Estimates, from a fitted model

Columns: ML-estimated melting temperature T_m [K]; ML-estimated Young's modulus [GPa]; ML-estimated total thermal conductivity [W/(m K)]
osmium tetrachloride: 473, 21.5, 2.6
Cl11La4S22: 637, 25.2, 1.1
Eu4H4Pt: 1118, 57, 1.9
GdHfSn: 2081, 104, 9
LiReS4: 926, 36.8, 3.6
Te0.3PbSe0.7: 1260, 65, 1.3
cubic ClLiO3 (P213): 501, 39.4, 1.6
Mg3ZnSe4: 1611, 51, 4.9
O7P3: 783, 67, 5.3
Se3SnTl4: 867, 39.9, 0.51
F3OP: 300, 19.2, 1.8
tetragonal Br5Ge2Tl (I4/mcm): 488, 21.1, 0.44
K4Co3Br10: 727, 18.7, 0.9
La2S14TeTm6: 1662, 89, 0.8
K3Ta4W: 1405, 45.6, 18
trigonal As2Na2Se6Sn (P-3): 707, 28.2, 0.76
CCo: 1585, 308, 15
Se8V5: 1432, 97, 2.3
Na8PbO6: 1230, 81, 3.5
cubic Al3Cs (Pm-3m): 948, 52, 14
Cl9Rb3Sb2: 813, 19.4, 0.50
Ca5MnO22Se8: 1038, 49.9, 2.0
NiGe0.1Si1.9Tm: 1671, 175, 25
BiCa: 1332, 49.0, 25